Estimates, from a fitted model

compound | ML-estimated bulk modulus [GPa]
Eu5Os2 | 32
CsNiH3 | 19
Nb3Y | 120
Al18Ba2Ni4Rb3 | 52
Al4Mg2Se18Si5 | 36
Ca3Cd | 24
PH4As4O6Br | 20
AuMn2O5 | 160
Ca6O23RuV6 | 90
Ga2O7Sm2Sr | 160
As7Er2Rh12 | 180
AuCsTe2 | 15
O7P2Pb | 55
Ge3NNaO8 | 53
Fe2GeC | 170
Ge15Na | 61
Im-3 Ba0.92Ni4Sb6.51Sn5.49 | 90
Cu2Pd3 | 170
CuSb3Si2 | 65
Y0.5Tm0.5 | 43
Ge2K2NiO6 | 67
AlGaP12Sb2Zr9 | 110
Ti0.4Hf0.6N | 270